monolayer WSe2 on NiSi2(111); ML-r²SCAN+rVV10 with HSE06 band edges (remark: this method failed a lab check); Schottky barrier to the conduction band 0.94 eV
NbS₂/1L-PdS₂ junction; ML-r²SCAN+rVV10 with HSE06 band edges (remark: this method failed a lab check); Schottky barrier to the conduction band 1.66 eV
Au(110)/1L-SnO junction; ML-r²SCAN+rVV10 with HSE06 band edges (remark: this method failed a lab check); Schottky barrier to the conduction band 1.60 eV
Ga(010)/1L-GaTe junction; ML-r²SCAN+rVV10 with HSE06 band edges (remark: this method failed a lab check); Schottky barrier to the conduction band 0.66 eV
Ta(111)/1L-GaTe junction; ML-r²SCAN+rVV10 with HSE06 band edges (remark: this method failed a lab check); Schottky barrier to the conduction band 1.22 eV
monolayer phosphorene on Rh(111); ML-r²SCAN+rVV10 with HSE06 band edges (remark: this method failed a lab check); Schottky barrier to the conduction band 0.48 eV
monolayer WSe2 on VSe2; ML-r²SCAN+rVV10 with HSE06 band edges (remark: this method failed a lab check); Schottky barrier to the conduction band 1.56 eV
Pd(110)/1L-antimonene junction; ML-r²SCAN+rVV10 with HSE06 band edges (remark: this method failed a lab check); Schottky barrier to the conduction band 1.03 eV
TiS₂/1L-BiOCl junction; ML-r²SCAN+rVV10 with HSE06 band edges (remark: this method failed a lab check); Schottky barrier to the conduction band 1.27 eV
monolayer α-In2Se3 (octahedral In down) on Ir(111); ML-r²SCAN+rVV10 with HSE06 band edges (remark: this method failed a lab check); Schottky barrier to the conduction band -0.28 eV
monolayer WSSe (Se side down) on PdBi2; ML-r²SCAN+rVV10 with HSE06 band edges (remark: this method failed a lab check); Schottky barrier to the conduction band 0.66 eV
RuO₂(110)/1L-α-In₂Se₃ (octahedral In down) junction; ML-r²SCAN+rVV10 with HSE06 band edges (remark: this method failed a lab check); Schottky barrier to the conduction band 0.10 eV
Td-MoTe₂/1L-α-In₂Se₃ (tetrahedral In down) junction; ML-r²SCAN+rVV10 with HSE06 band edges (remark: this method failed a lab check); Schottky barrier to the conduction band 0.81 eV
monolayer ZrSe3 on AuIn2(111); ML-r²SCAN+rVV10 with HSE06 band edges (remark: this method failed a lab check); Schottky barrier to the conduction band 0.35 eV
monolayer PtS2 on WSi2(110); ML-r²SCAN+rVV10 with HSE06 band edges (remark: this method failed a lab check); Schottky barrier to the conduction band 1.09 eV
ZrSiS/1L-GaSe junction; ML-r²SCAN+rVV10 with HSE06 band edges (remark: this method failed a lab check); Schottky barrier to the conduction band 1.49 eV
Td-MoTe₂/1L-Sb₂Te₃ junction; ML-r²SCAN+rVV10 with HSE06 band edges (remark: this method failed a lab check); Schottky barrier to the conduction band 0.32 eV
monolayer MoSi2N4 on Pt(111); ML-r²SCAN+rVV10 with HSE06 band edges (remark: this method failed a lab check); Schottky barrier to the conduction band 1.39 eV
Cr(110)/1L-Bi₂Se₃ junction; ML-r²SCAN+rVV10 with HSE06 band edges (remark: this method failed a lab check); Schottky barrier to the conduction band -0.47 eV
monolayer BiOBr on Pt3Sn(111); ML-r²SCAN+rVV10 with HSE06 band edges (remark: this method failed a lab check); Schottky barrier to the conduction band 0.09 eV
Nb(110)/1L-Sb₂Te₃ junction; ML-r²SCAN+rVV10 with HSE06 band edges (remark: this method failed a lab check); Schottky barrier to the conduction band -0.17 eV
Ni(100)/1L-SnS junction; ML-r²SCAN+rVV10 with HSE06 band edges (remark: this method failed a lab check); Schottky barrier to the conduction band 0.69 eV
TiS₂/1L-WS₂ junction; ML-r²SCAN+rVV10 with HSE06 band edges (remark: this method failed a lab check); Schottky barrier to the conduction band 1.90 eV
RhTe₂/1L-MoSi₂N₄ junction; ML-r²SCAN+rVV10 with HSE06 band edges (remark: this method failed a lab check); Schottky barrier to the conduction band 1.43 eV